# Approximate values from a learned model

Task: estimate the ML-HSE06 + SOC result for the InAs/AlAsSb (Sb content 93.75%) interface (substrate: InAs0.0625P0.9375(001)) (remark: this method failed a lab check).
Answer: conduction band offset ΔE_c (positive if lower in InAs) 1.08 eV

Task: estimate the ML-r2SCAN with HSE06's shift result for amorphous Sc17.4Si12.3Hf6.5O63.8 (remark: a learned potential made the glass; this method failed a lab check).
Answer: estimated Tauc gap energy E_T 5.78 eV